Estimates, from a fitted model

Each compound, then its ML-estimated C_11 [GPa]
FMn, 111
PdRh3, 358